Compound  Symmetry  Case  Theory  Remark  Result
(Po,B)Ox-inserted amorphous SiO2/HfO2 (inserted cations: 75% Po, 25% B)  -  -  ML-r2SCAN meta-GGA  a learned potential made the glass; this method failed a lab check; the HfO2 is largely crystalline  ΔVt -0.895 V
Ti3GaSnBiAsO11  P-1  -  ML-r2SCAN+U  -  effective mass of electrons 2.8 m₀
β-Al1.25In0.25Ga0.5O3/β-Al1.25In0.5Ga0.25O3 heterostructure, pseudomorphic on β-Al1.5Ga0.5O3(010)  -  -  an ML model of a dielectric-dependent hybrid + spin-orbit coupling  this method failed a lab check  valence band offset ΔEv (positive if lower in β-Al1.25In0.5Ga0.25O3) -0.04 eV
Si35.3Al1.9O41.4N21.4 glass  -  -  ML-r2SCAN with HSE06's shift  a learned potential made the glass; this method failed a lab check  predicted optical band gap (Tauc) 5.48 eV
In0.3125Ga0.6875As0.75Sb0.25/In0.125Al0.75Ga0.125As0.6875Sb0.3125 heterostructure, pseudomorphic on InAs0.5P0.5(001)  -  -  ML-HSE06 + spin-orbit coupling  this method failed a lab check  conduction band offset ΔEc (positive if lower in In0.3125Ga0.6875As0.75Sb0.25) 0.83 eV
S-Ge glass (14 at.% Ge, balance S)  -  -  ML-r2SCAN+D3  a learned potential made the glass  predicted band gap excluding tail states 2.47 eV
Ta4Ge  Pnnm  Ta and Ge on each other's sites, charge: 0  ML-r2SCAN meta-GGA  -  site-exchange energy for two neighboring atoms 1.03 eV
Pd(001) on wurtzite-type ZnO(11−20)  -  -  ML-r2SCAN+rVV10 with HSE06 band edges  -  electron injection barrier 0.53 eV
Ca3HgTe4  R-3m  temperature: 300  ML-r2SCAN meta-GGA  -  directionally averaged lattice thermal conductivity κl at 300 K for a monoisotopic composition (Peierls–Boltzmann equation, r2SCAN) 0.99 W m-1 K-1
NbRuSb  F-43m  As at the Sb position, at the chemical potential limit most favorable to the defect  ML-r2SCAN with HSE06 band edges  further charges may be stable  ΔHf (EF = E_VBM + Eg/2) 0.20 eV
Li7TlAg32F40  P4  -  ML-r2SCAN and HSE06  -  electronic dielectric constant 3.64
Zn2H3ClO3  P63/mcm  -  ML-r2SCAN+rVV10  -  effective mass of holes 2.37 m₀
La3YSe4  Cmmm  (131)-oriented surface  ML-r2SCAN meta-GGA  -  meta-GGA (r2SCAN) adsorption energy for *H -0.11 eV
Sn-Te-Ga-O glass (cation ratio Sn:Te:Ga = 56:24:20)  -  -  ML-r2SCAN+rVV10  a learned potential made the glass  E_form -1.68 eV atom⁻¹
NaBiSiO5  P-1  -  ML-r2SCAN meta-GGA  -  effective mass of electrons 0.63 m₀
Sr7CdSb4P4O24  R3m  Pb at the P position, at the chemical potential limit most favorable to the defect  ML-r2SCAN with HSE06 band edges  further charges may be stable  ΔHf (EF = E_VBM + Eg/2) 1.81 eV
YZnPO  R-3m  Hf at the Y position  ML-r2SCAN with HSE06 band edges  further charges may be stable  acceptor ionization energy (-/0) 1.71 eV
Sc20Zr7F26  R3m  -  ML-DFT (PBEsol)  -  bulk modulus B0 67 GPa
Mg3B2N4  Pnna  Mg vacancy, at the chemical potential limit most favorable to the defect  ML-r2SCAN with HSE06 band edges  further charges may be stable  ΔHf (EF = E_VBM + Eg/2) 3.71 eV
Y20.3Si15Sc2.3O59.3N3.1 glass  -  -  an ML model of a learned potential  -  mass per unit volume 4.13 g/cm^3
P63/mmc Co(10-11) on P63mc MgTe(10-10)  -  -  ML-r2SCAN+rVV10 with HSE06 band edges  this method failed a lab check  electron injection barrier 1.54 eV
Ag3Sn on Ge(001)  -  -  ML-r2SCAN meta-GGA  -  interfacial energy σ 0.69 J/m2
amorphous Al58B42 oxide  -  -  ML-r2SCAN+rVV10  a learned potential made the glass  density (d) 2.66 g/cm^3
tetragonal Ba2Nb5O9(001)/cubic V3Sn(100) junction  -  -  ML-r2SCAN+rVV10  this method failed a lab check  interfacial work of separation 2.41 J/m2